Calculated results with some random noise added

When the S_P-V_P pair in zinc-blende InP in F-43m is calculated with approximate HSE06, the pair binding energy for a Fermi level at mid-gap is -0.45 eV.

We ran approximate HSE06 on the Ca-on-Zr substitution as a nearest neighbour of a single Si atom replacing Zr in monoclinic ZrO2 (remark: the host may rearrange around Ca_Zr–Si_Zr(0); the host may rearrange around Ca_Zr(0)) and found that its binding energy of the neutral pair is 1.53 eV.